Estimates, from a fitted model

For each compound: ML-estimated formation enthalpy [eV per atom]; ML-estimated melting point [K]; ML-estimated volume per atom [Å³]; ML-estimated Debye temperature [kelvin]
EuGaN2 | -1.05 1900 13.56 421
Na2LiCN2 | -0.52 900 13.19 413
GeO3 | -1.12 710 14.02 364
phosphine | 0.02 210 13.85 235
P63mc AlInO | -1.37 1000 16.68 305
SbSeCl | -0.56 660 26.8 165
Tl2Mn3Bi2S16Ag3 | -0.39 920 22.3 210
Ti4N5 | -1.61 2300 9.61 796
tin(II) metaphosphate | -2.18 860 13.93 343
Ba3Ca4Nb6O22 | -3.20 1900 13.51 432
Rb7C3Cl19 | -1.39 560 27.9 152
Cs8GeSe6 | -1.26 950 41.3 115
V7Fe | -0.08 1900 13.37 442
CaBe3Cd9SnTe15 | -0.52 1100 31.2 171
Nd2GeO4 | -3.12 1800 15.66 344
TaCaO2 | -2.55 2300 11.76 464
Pt5Pb3 | -0.26 1300 19.13 189
triclinic K2Sn4O9 (P-1) | -1.98 1800 14.48 380
ytterbium disilicide | -0.55 1600 18.34 355
Sr8Sb4H2O | -1.32 1500 28.9 232
Bi3IO4 | -1.21 1100 19.88 190
P-1 ZnP4 | -0.23 1100 18.55 401
NaPH6 | -0.04 350 11.40 352
CaTi2O5 | -3.37 1900 12.05 602
cubic ReH8Cl6N2 (Fm-3m) | -0.69 500 14.22 231
KTlF4 | -2.31 860 15.61 221
LiTe | -0.83 870 25.2 195
Ag2CdSnSe4 | -0.38 1100 27.4 167
P-3m1 Co(FO)2 | -1.19 480 12.17 302
Ca5S3 | -1.78 1800 26.7 354
AgAuS2 | -0.08 880 20.1 157
BiGd3O6 | -3.12 2000 15.45 326